Estimates from a network trained on simulations for real and hypothetical materials (not simulated directly)

* Ba1 Ca1 O4 Si1 [P3m1], paired Ca-on-Si and Si-on-Ca antisites, charge: 0: ML-r2SCAN meta-GGA energy to exchange two nearby atoms 4.96 eV
* Cs3Bi2Cl9 [C2/c], Bi and Cs on each other's sites, charge: 0: ML-r2SCAN+rVV10 energy to exchange two nearby atoms 2.20 eV
* Ag-Zn compound Ag3Zn2 [C2/m], paired Zn-on-Ag and Ag-on-Zn antisites, charge: 0: ML-r2SCAN meta-GGA energy to exchange two nearby atoms 0.10 eV
* KH2AsO4 [Fdd2], H and K on each other's sites, charge: 0: ML-r2SCAN meta-GGA energy to exchange two nearby atoms 2.40 eV
* BaSnO3 (barium stannate) [R-3], paired Ba-on-Sn and Sn-on-Ba antisites, charge: 0: ML-r2SCAN meta-GGA energy to exchange two nearby atoms 4.43 eV
* Sc-Mg-Cu compound Sc2Mg3Cu2 [Cmmm], paired Sc-on-Mg and Mg-on-Sc antisites, charge: 0: ML-r2SCAN meta-GGA energy to exchange two nearby atoms 0.56 eV
* PbTe [Fm-3m], Pb and Te on each other's sites, charge: 0: ML-r2SCAN+rVV10 energy to exchange two nearby atoms 3.07 eV
* Ge2 Hg1 O5 [P-1], paired Hg-on-Ge and Ge-on-Hg antisites, charge: 0: ML-r2SCAN meta-GGA energy to exchange two nearby atoms 3.38 eV
* Cr5 Pt4 Si1 V3 [P2/m], paired Pt-on-Si and Si-on-Pt antisites, charge: 0: ML-r2SCAN meta-GGA energy to exchange two nearby atoms 0.60 eV
* TiPtAl [Pnma], Pt and Al on each other's sites, charge: 0: ML-r2SCAN meta-GGA energy to exchange two nearby atoms 1.59 eV
* La-Ti-Pt-Zn compound LaTiPt2Zn [I-4m2], paired Ti-on-Pt and Pt-on-Ti antisites, charge: 0: ML-r2SCAN meta-GGA energy to exchange two nearby atoms 1.42 eV
* Ag2HgGeTe4 [I-42m], Ag and Hg on each other's sites, charge: 0: ML-r2SCAN meta-GGA energy to exchange two nearby atoms 0.09 eV
* Cu1 In5 La6 Li23 Sr6 [I212121], paired In-on-Cu and Cu-on-In antisites, charge: 0: ML-r2SCAN meta-GGA energy to exchange two nearby atoms 0.08 eV
* B4 C4 Ta4 V3 [Immm], paired C-on-B and B-on-C antisites, charge: 0: ML-r2SCAN meta-GGA energy to exchange two nearby atoms 0.33 eV
* ZrNiGa [P-62c], Ni and Ga on each other's sites, charge: 0: ML-r2SCAN meta-GGA energy to exchange two nearby atoms 1.35 eV
* Pt7Co [I4/mmm], Co and Pt on each other's sites, charge: 0: ML-r2SCAN meta-GGA energy to exchange two nearby atoms 0.16 eV